About these data: all values are estimated by a machine-learned model of the named method and are neither calculated nor measured. Some random noise has been added.

Result for the Pt3Si (cementite type)/Ge(001) interface with Al on the Ge sublattice (remark: an idealized interface), ML-r2SCAN level, dopant segregation energy: -1.0 eV.
The short answer is that the ML-r2SCAN+rVV10 relaxed separation work for the RuAl(110)/rhombohedral oxyfluoride-type YOF(0001) interface with 5.0 atoms/nm² of O (remark: this method failed a lab check: a work of adhesion's change between two substrates) is 0.5 J/m2.
For reference, the ML-HSE06 stepwise interstitial binding energy for Ge (Fd-3m) containing interstitial Mo attached to a dopant-vacancy complex of composition Sb3V (remark: all defects neutral) is about 2.1 eV.
Within ML-HSE06, the binding energy for Bi substituting for P directly beside an interstitial Ta atom in zinc-blende GaP (remark: all defects neutral) comes to 0.34 eV.
The ML-r2SCAN+rVV10 prediction for the interfacial work of separation (both surfaces relaxed, impurity retained by the one that binds it more strongly) of Pd(111) on delafossite-type PdCoO2(01-12) with 7.7e14 O atoms per square centimetre trapped beneath the film (remark: this method has passed no lab check, and failed one on pairs that react) is 1.5 J/m2.
System: an interface between W and Ge(001) containing an extra Cl atom between lattice sites (remark: an idealized interface); functional: ML-r2SCAN; interfacial segregation energy (energy at the preferred interface site, taking the semiconductor interior as zero): -3.57 eV.
The entry for a vacancy decorated with one In and three C on adjacent substitutional sites in silicon records the ML-HSE06 cluster binding energy (isolated neutral vacancy and dopants minus the neutral cluster) as 2.8 eV.
Density functional theory with ML-r2SCAN puts the separation energy per unit area (after relaxation, impurity kept on the side that minimizes the energy) for an interface holding H at a dose of 3.4e14 cm^-2 between Ru(0001) and zircon-type YVO4(100) (remark: not checked against measurements) at 0.5 J/m2.
The value we adopt for the ML-r2SCAN relaxed adhesion energy (work per area to split the interface, minimized over which surface keeps the impurity) of SnO2(110) (rutile structure) coated with Ni(111), with O at a dose of 9.3e14 cm^-2 at the boundary (remark: not checked against measurements) is about 0.4 J/m².
Q: What is the ML-r2SCAN best-site segregation energy for Sb substituting for Si at the junction of Sb and SiGe(001) (remark: an idealized interface)? A: -0.8 eV.
Method: ML-HSE06; property: neutral complex binding energy; structure: a single Mn atom replacing Ga immediately neighbouring substitutional S on the N site in GaN (P63mc); value: about 1.5 eV.
If you need the energy of segregation (dopant at the optimal interface site minus dopant in the semiconductor) for H at an interstitial site at the junction of PtGa2 and Ge(111) (remark: an idealized interface), ML-r2SCAN gives -1.54 eV.
The short answer is that the ML-r2SCAN segregation energy for Cu at an interstitial site placed at the Nb3Ir (relaxed from COD 4124664)-on-Si(111) interface (remark: an idealized interface) is about -1.77 eV.
This section concerns Sn on a host lattice site at the interface of SrGe (relaxed from COD 2311053) on Si(110) (remark: an idealized interface), whose segregation energy per dopant atom in ML-r2SCAN is -0.3 eV.
